Compound  Symmetry  Theory  Lowest plasmon frequency [eV]
Ba1 Bi2 Si1  Pmmn  ML-DFT (r2SCAN)  12
Ca7Zn18Sn5B3  Fm-3m  ML-DFT (r2SCAN)  13
Au2 Ru2 Sc1 Ta2 Y1  C2/m  ML-DFT (r2SCAN)  13
Ca4 Pt15 Rh2 Zn1  P1  ML-DFT (r2SCAN)  13
Sr2IrIn  Amm2  ML-DFT (r2SCAN)  8
In5 Ni2 Zr4  P-31m  ML-DFT (r2SCAN)  14
Ga5 Ni4 Zn1  C2/m  ML-DFT (r2SCAN)  15
Hf1 Rh1 Ru1 Zr1  F-43m  ML-DFT (r2SCAN)  12